Estimates for ideal, clean interfaces

| Formula | Method | Remark | Ideal work of separation [J/m²] |
|---|---|---|---|
| Sr2Nb5O9(001) [P4/mmm] grown on Ag2O(100) [Pn-3m] | estimated r²SCAN+rVV10 | this method failed a lab check: work of separation | 2.56 |
| Hf(0001) [P63/mmc] grown on SrHfO3(101) [Pnma] | estimated r²SCAN+rVV10 | this method failed a lab check: work of separation | 1.93 |